# Approximate values from a learned model for real and hypothetical materials

Rb2Ti2O5 [Cmce], (010) surface by ML-r2SCAN+D4 → ionization energy 4.67 eV